Machine-learning estimates, not calculations

formula	space group	system	theory	remark	result
4H-SiC	P63mc	single Ti atom replacing C paired with P substituting for Si at nearest-neighbour distance	ML-estimated HSE06	shallow levels aren't counted	transition level above valence band (+1/0) 2.46 eV
α-Al2O3	-	As on Al's site next to Ga on Al's site	ML-HSE06	-	binding energy associated with As_Al(+1) + Ga_Al(0) → As_Al–Ga_Al(+1) -0.01 eV
ferroelectric orthorhombic HfO2	-	Be_Hf substitutional defect and W substituting for Hf on neighbouring sites	ML-estimated HSE06	-	binding energy, neutral complex from neutral partners 4.97 eV